A machine-learned model estimated all of the following values to approximate the stated functional; they are not calculations or measurements. Some random noise has been added.

Question: For Cu(001) in contact with ZrO2-terminated BaZrO3(001) (cubic perovskite structure) across an interface containing Cl impurities at 5.7e14 cm⁻² (remark: not checked against measurements), what is the film-substrate work of separation (including relaxation, with the impurity remaining on the surface where it is more stable) in ML-r²SCAN? Answer: about 0.4 J/m2.
Evaluating the work of separation (relaxed, with the impurity staying on whichever surface gives the lower energy) for a film of Nb(110) on YB-terminated YB2(11-21) (aluminium diboride structure) with 10.4 atoms/nm² of Mg at the interface (remark: not checked against measurements) with ML-r²SCAN gives 1.96 J/m2.
The ML-r²SCAN value of the work of separation after relaxation for the interface between W(110) and IrO2(100) (rutile structure) containing 11.8 O atoms per square nanometre (remark: not checked against measurements) is about 0.5 J/m2.
In this work, the interfacial work of separation (both surfaces relaxed, impurity retained by the one that binds it more strongly) for MoSi2(001) (molybdenum disilicide structure) covered first with 6.5 Mn atoms per square nanometre and then with NiAl(110) (remark: this method has passed no lab check, and failed one on pairs that react) at the ML-r2SCAN+rVV10 level is 3.57 J/m2.
Applied to an interface holding 7.8 atoms/nm² of H between Nb(110) and N-terminated Ta2N(-12-11) (ε-Fe2N structure) (remark: not checked against measurements), ML-r²SCAN gives the relaxed film-substrate work of separation as 3.12 J/m2.
For CaF2(111) (fluorite structure) coated with Ta(110), with B at an areal density of 3.1 nm^-2 at the boundary (remark: this method failed a lab check: a work of adhesion's change between two substrates), the relaxed film-substrate work of separation expected from ML-r2SCAN+rVV10 is about 0.5 J/m2.
What does ML-r²SCAN give for the relaxed work of adhesion of Pd(001) deposited over a sheet density of 1.2e15 O atoms per cm² on ZrO2(110) (polar orthorhombic hafnia structure) (remark: not checked against measurements)? 0.11 J/m2.
Next is Ta2C(01-11) (anti-CdI2 structure) coated with K(110), with O at a coverage of 2.33 ML at the boundary (remark: this method has passed no lab check, and failed one on pairs that react), where ML-r2SCAN+rVV10 puts the impurity-modified work of separation at 1.7 J/m2.
In ML-r2SCAN+rVV10, the relaxed separation energy per unit area associated with the Pt(001)/LiNbO3(11-20) (lithium niobate structure) junction incorporating Zr at an areal density of 6.1 nm^-2 (remark: this method failed a lab check: a work of adhesion's change between two substrates) is 2.06 J/m2.
The relaxed separation work obtained with ML-r²SCAN for In(101) in contact with ZrO2(101) (tetragonal zirconia structure) across an interface containing 7.9 atoms of H per square nanometre (remark: not checked against measurements) is 0.0 J/m2.
ML-r2SCAN+rVV10 puts the relaxed separation work for Ag(111) on Ca-terminated CaSnO3(010) (orthorhombic perovskite structure) with B at an areal density of 9.6 nm^-2 trapped beneath the film (remark: this method failed a lab check: a work of adhesion's change between two substrates) at 1.19 J/m2.
Question: For the AgMg(110)/Mg-terminated MgB2(0001) (aluminium diboride structure) stack with Zr at an areal density of 12.3 nm^-2 between the layers (remark: not checked against measurements), what is the work of separation in ML-r²SCAN? Answer: 2.5 J/m2.
Applied to an interface holding C impurities at 4.8e14 cm⁻² between CuZn(110) and Ni2Si(210) (Co2Si structure) (remark: this method has passed no lab check, and failed one on pairs that react), ML-r2SCAN+rVV10 gives the work of separation (relaxed separated slabs minus the joined interface, per unit area, with the impurity on its preferred side) as about 2.6 J/m2.
The relaxed interfacial work of separation obtained with ML-r2SCAN+rVV10 for Sn(100)/RuB2(210) (ruthenium diboride structure) with 5.1e14 Mn atoms per square centimetre between film and substrate (remark: this method has passed no lab check, and failed one on pairs that react) is about 2.75 J/m2.
The predicted relaxed adhesion energy (work per area to split the interface, minimized over which surface keeps the impurity) for an interface holding a sheet density of 7.8e14 Cr atoms per cm² between Cr(110) and WB(112) (α-MoB structure) (remark: this method has passed no lab check, and failed one on pairs that react), using ML-r2SCAN+rVV10, is about 3.52 J/m2.
ML-r²SCAN predicts the relaxed separation work for MoC(10-11) (tungsten carbide structure) covered first with S at a coverage of 1/2 ML and then with In(101) (remark: not checked against measurements) to be 0.73 J/m2.
